Predictions of a model fitted to DFT

We ran ML-r2SCAN+rVV10 on the Zn (10-10)–single-layer arsenene interface and found that its rigid work of separation is 0.41 J m-2. We ran ML-r2SCAN with HSE06 band edges on TaSn2 on ZnTe(001) (remark: this method failed a lab check) and found that its Schottky barrier Φn is 1.33 eV. We ran ML-r2SCAN meta-GGA on Nb4PS4 (Pbam) and found that its formation energy from the elements is -1.19 eV/atom. We ran ML-r2SCAN meta-GGA on AuCrSe4 (P2/m) and found that its effective mass of holes is 0.59 m_e. We ran ML-r2SCAN meta-GGA on La5Sc2Al11Cu10 (R-3m) and found that its resistivity ρ at 300 K is 52 μΩ-cm. We ran ML-r2SCAN meta-GGA on an AuGa2 contact to GaN (10-10) and found that its specific interfacial energy is 1.20 J m-2. When the (201) surface of Cu3N4 (P4/mmm) is calculated with an ML model of the study of adsorption in HSE06+D4 (starting from r2SCAN's structures), the adsorption energy E_ads of OH calculated using HSE06 with the D4 dispersion correction is 0.22 eV. When non-crystalline germanium-phosphorus-tellurium-selenium (32 at.% Ge, 9 at.% P, 44 at.% Te and 15 at.% Se) is calculated with ML-r2SCAN+rVV10 (remark: a learned potential made the glass), the Young's modulus of elasticity is 22.8 GPa.